- RaNiO2 [P3_121, #152]: ML-r2SCAN+U shifted to the HSE06 gap onset of direct absorption at 1 per μm 3.25 eV
- Mg6CdNiO8 [P-1, #2]: ML-r2SCAN+U shifted to the HSE06 gap direct absorption at 589 nm 0.0 per μm